Q: What does ML-HSE06 give for the C24H26Be2N4O10(-111) surface (P-1) (from the bulk band edges)?
A: The ionization potential is 6.51 eV.

Q: What does ML-HSE06 give for the (11-20) surface of CaZnOS (P63mc) (from the bulk band edges)?
A: The ionization potential is 5.74 eV.

Q: What does ML-HSE06 give for the Ba3As4O9(0001) surface (R32) (from the bulk band edges)?
A: The ionization potential is 4.90 eV.

Q: What does ML-r2SCAN give for the Lu3LaO6(01-12) surface (R-3) (from the bulk band edges)?
A: The ionization potential is 4.82 eV.

Task: estimate the ML-r2SCAN result for the (10-10) surface of BaSr2Be6Al3As9 (P63) (from the bulk band edges).
Answer: ionization potential 4.02 eV

Task: estimate the ML-HSE06 result for the H5N8(010) surface (C2/m) (from the bulk band edges).
Answer: ionization potential 7.29 eV

Q: What does ML-HSE06 give for the Zn3ScGaO6(10-17) surface (R3m) (from the bulk band edges)?
A: The ionization potential is 6.79 eV.

Task: estimate the ML-HSE06 result for the (011) surface of SrTeSe3 (Pnma) (from the bulk band edges).
Answer: ionization potential 5.30 eV

Q: What does ML-r2SCAN+rVV10 give for the RbSbSe2(100) surface (Pm) (from the bulk band edges)?
A: The ionization potential is 4.82 eV.

Task: estimate the ML-HSE06 result for the Ca4Nb2O9(110) surface (C2/c) (from the bulk band edges).
Answer: ionization potential 5.91 eV

Task: estimate the ML-r2SCAN result for the (0001) surface plane of lithium peroxide (Li2O2) (P63/mmc) (from the bulk band edges).
Answer: ionization potential 3.16 eV

Q: What does ML-r2SCAN give for the MnTl6GaSb4S12(110) surface (P1) (from the bulk band edges)?
A: The ionization potential is 4.84 eV.

Q: What does ML-r2SCAN+U give for the Gd2AlCrO6(11-3) surface (P21/c) (from the bulk band edges)?
A: The ionization potential is 5.95 eV.

Q: What does ML-r2SCAN+U give for the LiNiCrF6(110) surface (P42nm) (from the bulk band edges)?
A: The ionization potential is 8.21 eV.

Task: estimate the ML-HSE06 result for the C14H14Cl2N4U(010) surface (P2/c) (from the bulk band edges).
Answer: ionization potential 6.61 eV

Task: estimate the ML-HSE06 result for the SrMg2Sb2(10-12) surface (P-3m1) (from the bulk band edges).
Answer: ionization potential 4.20 eV

Q: What does ML-r2SCAN give for the Ba5Ta2O10(31-1) surface (Cc) (from the bulk band edges)?
A: The ionization potential is 3.82 eV.

Q: What does ML-HSE06 give for the (111) surface of Sr3SnSe4 (Cmmm) (from the bulk band edges)?
A: The ionization potential is 4.53 eV.

Q: What does ML-HSE06 give for the (111) surface of Li6MgO4 (Fd-3m) (from the bulk band edges)?
A: The ionization potential is 4.75 eV.

Q: What does ML-HSE06 give for the SrCoSbO5(001) surface (C2/c) (from the bulk band edges)?
A: The ionization potential is 6.95 eV.

Task: estimate the ML-HSE06 result for the (010) surface of MnSbI (P21/c) (from the bulk band edges).
Answer: ionization potential 5.30 eV

Task: estimate the ML-r2SCAN+rVV10 result for the BaIn4P4Se(11-20) surface (R3m) (from the bulk band edges).
Answer: ionization potential 4.78 eV

Task: estimate the ML-r2SCAN+U result for the (11-1) surface plane of Ni3P2O8(TeO3) (C2/m) (from the bulk band edges).
Answer: ionization potential 7.65 eV

Q: What does ML-r2SCAN give for the Cd2Ni4O15(010) surface (C222) (from the bulk band edges)?
A: The ionization potential is 6.54 eV.